Estimates for ideal, clean interfaces

ML-r²SCAN+rVV10 predicts that Ta2GaC(0001)/V3Si(111) has an interface separation energy of 4.6 J m-2. ML-r²SCAN+rVV10 gives Zr3AlN(021)/Na(110) an interface separation energy of 1.21 J m-2. ML-r²SCAN+rVV10 predicts that P63/mmc MnAs(10-10) on Im-3m Fe(100) has an interface separation energy of 2.47 J m-2. ML-r²SCAN+rVV10 gives PdHg(101)/Ti2AlN(0001) an interface separation energy of 3.87 J m-2. ML-r²SCAN+rVV10 gives Ti3Al(10-10)/BaNiO3(10-10) (remark: this method failed a lab check: work of separation) an interface separation energy of 5.3 J m-2. ML-r²SCAN+rVV10 predicts that LaSeF(10-14)/VFeSb(110) has an interface separation energy of 1.74 J m-2. ML-r²SCAN+rVV10 predicts that F-43m GaAs(100) on I4/mmm Ba2ZnN2(001) has an interface separation energy of 1.5 J m-2. ML-r²SCAN+rVV10 gives NbP(001)/KSnAs(10-10) (remark: this method failed a lab check: work of separation) an interface separation energy of 2.08 J m-2. ML-r²SCAN+rVV10 gives P63/m Ti3Se4(10-10) on Ia-3d Y3Al5O12(110) (remark: this method failed a lab check: work of separation) an interface separation energy of 1.99 J m-2. ML-r²SCAN+rVV10 gives V3B4(001)/AgAlTe2(110) (remark: this method failed a lab check: work of separation) an interface separation energy of 2.26 J m-2. ML-r²SCAN+rVV10 predicts that I4/mmm TiGa3(112) on P63mc ZnO(10-10) (remark: this method failed a lab check: work of separation) has an interface separation energy of 1.7 J m-2. ML-r²SCAN+rVV10 gives C2/m CuNbO3(110) on F-43m BP(100) an interface separation energy of 2.96 J m-2. ML-r²SCAN+rVV10 gives Pnma Ni2Si(001) on R-3m BaGeF6(01-12) (remark: this method failed a lab check: work of separation) an interface separation energy of 0.79 J m-2. ML-r²SCAN+rVV10 predicts that Pb(001) in contact with ZrO2-ended BaZrO3(001) (remark: this method failed a lab check: a work of adhesion's change between two substrates) has a work of interfacial separation per unit area of 0.53 J m-2. ML-r²SCAN+rVV10 gives MgB2(10-11)/NaRhO2(10-14) (remark: this method failed a lab check: work of separation) an interface separation energy of 2.38 J m-2. ML-r²SCAN+rVV10 gives ThIr5(10-10)/V2C(010) an interface separation energy of 5.24 J m-2. ML-r²SCAN+rVV10 predicts that K(100)/MgSe(100) (remark: this method failed a lab check: work of separation) has an interface separation energy of 0.43 J m-2. ML-r²SCAN+rVV10 predicts that Mo(110)/FeSn(0001) has an interface separation energy of 4.58 J m-2. ML-r²SCAN+rVV10 gives Li(110)/Cu3Au(110) an interface separation energy of 2.46 J m-2. ML-r²SCAN+rVV10 gives Cr(100)/Fe4N(100) an interface separation energy of 4.41 J m-2. ML-r²SCAN+rVV10 predicts that NbAu2(10-10)/ScRh3(111) has an interface separation energy of 5.23 J m-2. ML-r²SCAN+rVV10 gives Ti9Se2(010)/La2BiO2(103) an interface separation energy of 1.48 J m-2. ML-r²SCAN+rVV10 predicts that R-3m Y2C(10-14) on P4/mbm RbAlF4(001) (remark: this method failed a lab check: work of separation) has an interface separation energy of 0.18 J m-2. ML-r²SCAN+rVV10 gives InTe(100)/In4Te3(010) (remark: this method failed a lab check: work of separation) an interface separation energy of 0.32 J m-2. ML-r²SCAN+rVV10 gives Pd3Te2(110)/Ca2Sn(001) (remark: this method failed a lab check: work of separation) an interface separation energy of 1.81 J m-2. ML-r²SCAN+rVV10 predicts that Na3Sb(0001)/ZnSe2(100) has an interface separation energy of 0.53 J m-2. ML-r²SCAN+rVV10 predicts that HfSiS(001)/Nb2Se(001) has an interface separation energy of 0.8 J m-2. ML-r²SCAN+rVV10 predicts that SrZn2P2(10-11)/MgI2(01-11) has an interface separation energy of 0.53 J m-2. ML-r²SCAN+rVV10 gives TiSi(210)/UO2F2(0001) (remark: this method failed a lab check: work of separation) an interface separation energy of 1 J m-2. ML-r²SCAN+rVV10 gives P6/mmm YCo5(0001) on P-3m1 CaMg2Bi2(0001) (remark: this method failed a lab check: work of separation) an interface separation energy of 2.52 J m-2. ML-r²SCAN+rVV10 predicts that CsICl2(11-20)/SiGe(110) has an interface separation energy of 0.57 J m-2. ML-r²SCAN+rVV10 gives Sb(0001) on MgWO4(−111) (wolframite structure) (remark: this method failed a lab check: a work of adhesion's change between two substrates) a work of interfacial separation per unit area of 0.29 J m-2.